Neural-network predictions (not simulated directly).

Compound	Functional	Remark	Schottky barrier height for electrons [eV]
PtAl(110)/As₂S₃(010)	ML-r2SCAN+rVV10 with HSE06 band edges	this method failed a lab check	1.36
MgAu(110)/cubic SrZrO₃(100)	ML-r2SCAN+rVV10 with HSE06 band edges	this method failed a lab check	1.07
monoclinic MoO₂(101̄)/PbF₄(001)	ML-r2SCAN+rVV10 with HSE06 band edges	this method failed a lab check	0.05
V(110)/Ta₂O₅(100)	ML-r2SCAN+rVV10 with HSE06 band edges	this method failed a lab check	0.55
Mo₅Si₃(110)/PbSe(111)	ML-r2SCAN+rVV10 with HSE06 band edges	this method failed a lab check	-0.37
Pd(111)/BiSe₂(100)	ML-r2SCAN+rVV10 with HSE06 band edges	this method failed a lab check	0.48
Y₅Si₃(101̄0)/Zn₂SiO₄(213̄1)	ML-r2SCAN+rVV10 with HSE06 band edges	this method failed a lab check	0.57
Y₂BiO₂(001)/BaSiO₃(001)	ML-r2SCAN+rVV10 with HSE06 band edges	this method failed a lab check	0.91
Pm-3m Ni3Si(111) on P63mc GaN(11-20)	ML-r2SCAN+rVV10 with HSE06 band edges	this method failed a lab check	1.16
Bi(011̄2)/Pr₂O₂S(0001)	ML-r2SCAN+rVV10 with HSE06 band edges	this method failed a lab check; 4f levels left out	1.91
WN(0001)/MoSe₂(0001)	ML-r2SCAN+rVV10 with HSE06 band edges	this method failed a lab check	0.65
CoGa(110)/ScAlN₂(110) [wurtzite (10-10)]	ML-r2SCAN+rVV10 with HSE06 band edges	this method failed a lab check	2.14
Ta₄AlC₃(0001)/La₂O₂Se(011̄1)	ML-r2SCAN+rVV10 with HSE06 band edges	this method failed a lab check	0.68
I4/mmm TaNi2(110) on P21/c ZrO2(111)	ML-r2SCAN+rVV10 with HSE06 band edges	this method failed a lab check	1.26
Fm-3m Au(111) on F-43m InSb(110)	ML-r2SCAN+rVV10 with HSE06 band edges	this method failed a lab check	-0.19
Ag(100)/KNbO₃(100)	ML-r2SCAN+rVV10 with HSE06 band edges	this method failed a lab check	0.23